A fitted model's guesses for known or invented materials

[an ML model of a dielectric-dependent hybrid + spin-orbit coupling] SrxCa1−xTiO3 (x = 0.5)/CaHfO3 interface, coherently strained to (001)-oriented SrTiO3 (remark: this method failed a lab check): E_c(CaHfO3) - E_c(Sr0.5Ca0.5TiO3) = 2.56 eV
[ML-r²SCAN+rVV10 with HSE06 band edges] Y(0001)–1L-WSe2 interface (remark: this method failed a lab check): φ_Bn = 0.73 eV
[ML-HSE06 hybrid DFT] Ti2OF5 (space group P3221): predicted band-gap energy = 0.83 eV
[ML-PBE0] NiVO4 (space group #12) (remark: without LO-TO splitting): maximum zone-center phonon frequency (no LO-TO splitting) = 985 cm⁻¹
[ML-r2SCAN meta-GGA] Mg0.39Ta0.29Ge0.26Ti0.06O0.877N0.585 glass (remark: a learned potential made the glass): energy of formation (E_form) = -1.99 eV atom⁻¹
[ML-r2SCAN meta-GGA] AgLiZnSiTe4 (space group I-4), (110) surface: E_surf = 0.41 J m⁻²
[ML-HSE06 hybrid DFT] (010)-oriented BaSi4O9 surface (space group #8), from the bulk band edges: ionization potential = 8.95 eV
[ML-r2SCAN meta-GGA] CaZn2(AsO4)2 (space group #14) (remark: without LO-TO splitting): maximum zone-center phonon frequency (no LO-TO splitting) = 903 cm⁻¹
[ML-r2SCAN meta-GGA] (111)-oriented Pt2MgB surface (space group #225): vacuum work function = 4.23 eV
[ML-r2SCAN meta-GGA] La7Y14Mg9Rh6 (space group #8): predicted band-gap energy = 0.00 eV
[ML-r²SCAN+rVV10 with HSE06 band edges] ZrS3(001) on Ge(100): E_v(ZrS3) - E_v(Ge) = -1.42 eV
[ML-HSE06 hybrid DFT] RaTa2O3(PO4)2 (space group R-3m): optical dielectric constant = 3.29